Calculated results with some random noise added

formula; symmetry; system; method; remark; result
monoclinic HfO2; -; La on Hf's site next to Sn on Hf's site; approximate HSE06; -; pair binding energy at total charge -1 0.37 eV
4H-SiC; -; complex of a gallium atom occupying a silicon site and interstitial fluorine; approximate HSE06; at or just beyond a band edge in HSE06; +1/0 charge-state transition energy above the VBM 0.06 eV
Si2N2O; Cmc21; 0 state of interstitial Pd atoms, orthorhombic; approximate r2SCAN; -; migration barrier (along [0 0 1]) 0.66 eV
wurtzite AlN; P63mc; substitutional Sc on the Al site with the Zr_Al substitutional defect as its nearest neighbour; approximate HSE06; -; binding energy (positive if they attract) (Fermi level at the valence band's top) 0 eV
diamond-cubic Ge; Fd-3m; complex of a Ga_Ge substitution and Sb substituting for Ge; approximate HSE06; -; complex binding energy with E_F at the conduction band's bottom 0.35 eV
HfSiO4; I41/amd; 1NN complex of Ti substituting for Hf with F substituting for O; approximate HSE06; -; binding energy (positive if they attract) (F_O(+1) + Ti_Hf(-1) → F_O–Ti_Hf(0)) 1.15 eV
MgO; Fm-3m; Li_Mg substitutional defect with the B_Mg substitutional defect as its nearest neighbour; approximate HSE06; -; binding energy with pair and constituents neutral 6.8 eV
monoclinic ZrO2; P21/c; C at a site normally held by O and the C-on-O substitution side by side; approximate HSE06; a level of C_O–C_O may be missing; CBM-referenced depth of ε(-2/-4) 0.34 eV
diamond cubic Si; Fd-3m; N on the Si sublattice next to one O atom in an interstitial position; approximate HSE06; -; binding energy with pair and constituents neutral 1.06 eV
zinc-blende ZnS; F-43m; first-neighbour pair formed by the V_S defect and the H interstitial; approximate HSE06; -; binding energy (positive if they attract) (v_S(+2) + H_i(+1) → v_S–H_i(+3)) -0.63 eV
wurtzite GaN; P63mc; B on Ga's site next to a vacancy of N; approximate HSE06; -; energy released by the reaction B_Ga(0) + v_N(+3) → B_Ga–v_N(+3) 1.52 eV
anatase (TiO2); -; Al on Ti's site next to a vacancy of O; approximate HSE06; -; transition level above valence band (+2/+1) 0.61 eV